These calculated values have been blurred a little, so none is exact

approximate HSE06 hybrid DFT run on baddeleyite-type hafnium oxide, vacancy-vacancy pair (VO–VO) finished: (+3/+2) defect level above the top of the valence band = 3.68 eV
approximate HSE06 hybrid DFT run on wurtzite AlN (P63mc), Be on Al's site next to C on N's site finished: (0/-1) defect level above the top of the valence band = 1.44 eV
approximate HSE06 hybrid DFT run on HfZrO4 (Pc), interstitial H next to interstitial H, an ordered alloy finished: (0/-2) defect level above the top of the valence band = 3.44 eV
approximate HSE06 hybrid DFT run on beta-Ga2O3 (C2/m), In on Ga's site next to S on O's site (remark: In_Ga–S_O(+4) may not be converged) finished: (+4/+2) defect level above the top of the valence band = 0.74 eV
approximate HSE06 hybrid DFT run on wurtzite GaN (P63mc), vacancy of Ga next to interstitial F (remark: v_Ga–F_i(0) can rearrange into a lower defect; v_Ga–F_i can rearrange into a lower defect) finished: (0/-1) defect level above the top of the valence band = 1.08 eV
approximate HSE06 hybrid DFT run on 3C-silicon carbide (F-43m, cubic), Al-B pair (AlSi–BSi) finished: E_b (energy cost of separating the pair) for Al_{Si} (q = -1) + B_{Si} (q = -1) → (Al_{Si}–B_{Si}) (q = -2) = -0.31 eV
approximate HSE06 hybrid DFT run on α-Al2O3 (R-3c), La on Al's site next to Zn on Al's site (remark: La_Al–Zn_Al(+3) may not be converged; the host may rearrange around La_Al–Zn_Al(+3)) finished: E_b (energy cost of separating the pair) for La_{Al} (q = +2) + Zn_{Al} (q = +1) → (La_{Al}–Zn_{Al}) (q = +3) = -0.11 eV
approximate r2SCAN meta-GGA run on ZnS (F-43m), Ta migration by the interstitial mechanism, zinc-blende, charge +2, unpaired electrons: 3 (remark: If the spin changes on the way, to 1 unpaired electrons, the barrier in r2SCAN could be as low as 1.21 eV; If the spin changes on the way, to 1 unpaired electrons, the barrier in HSE06 could be as low as 1.48 eV) finished: three-dimensional migration energy = 1.18 eV
approximate HSE06 hybrid DFT run on h-BN (P63/mmc), O on N's site next to O on N's site finished: (0/-1) defect level above the top of the valence band = 4.86 eV
approximate r2SCAN meta-GGA run on zinc blende aluminum arsenide, migration of the Fe interstitial, q=0, unpaired electrons: 2 finished: three-dimensional migration energy = 1.17 eV
approximate HSE06 hybrid DFT run on ZB gallium arsenide, Se-Sn pair (SeAs–SnGa) finished: E_b (energy cost of separating the pair) for neutral pair from neutral constituents = -0.37 eV
approximate HSE06 hybrid DFT run on diamond cubic Si (Fd-3m), Sb on Si's site next to Zn on Si's site finished: E_b (energy cost of separating the pair) for Sb_{Si} (q = +1) + Zn_{Si} (q = -2) → (Sb_{Si}–Zn_{Si}) (q = -1) = 0.99 eV
approximate HSE06 hybrid DFT run on InGaZnO4 (P2/m), Al on Ga's site next to Al on Zn's site, an ordered alloy finished: E_b (energy cost of separating the pair) for Fermi energy at mid-gap = -0.02 eV
approximate HSE06 hybrid DFT run on baddeleyite (zirconia), C-Mg pair (CO–MgZr) (remark: C_O(+6) may not be converged) finished: E_b (energy cost of separating the pair) for C_{O} (q = +6) + Mg_{Zr} (q = -2) → (C_{O}–Mg_{Zr}) (q = +4) = 3.94 eV
approximate HSE06 hybrid DFT run on beta-silicon nitride, Al-C pair (AlSi–CN) finished: E_b (energy cost of separating the pair) for Al_{Si} (q = -1) + C_{N} (q = -1) → (Al_{Si}–C_{N}) (q = -2) = -1.29 eV